Machine-learning estimates, not calculations

Within ML-HSE06, I substituting for O and a vacancy on the Zn sublattice on neighbouring sites in wurtzite ZnO is found to have an energy lowering upon pairing, I_O(+1) + v_Zn(0) → I_O–v_Zn(+1) of 3.47 eV.
Within estimated HSE06, La in place of one B atom next to a missing B atom in h-BN (space group P63/mmc) is found to have a binding energy (positive if they attract) (Fermi level at the conduction band's bottom) of 2.22 eV.